Calculated results with some random noise added

wurtzite GaN, Mn interstitial in charge state +2, unpaired electrons: 5 / approximate r2SCAN / long-range migration barrier (within the (0 0 1) plane): 1.28 eV